Machine-learning estimates, not calculations

Compound  Method  Remark  Work of separation [J/m²]
Cr(110) bonded to CdF$_{2}$(110)  ML-estimated r²SCAN+rVV10  this method failed a lab check: a work of adhesion's change between two substrates  2.32
Co$_{2}$AlSi$_{2}$(0001) on a ZrN(100) substrate  ML-estimated r²SCAN+rVV10  -  2.45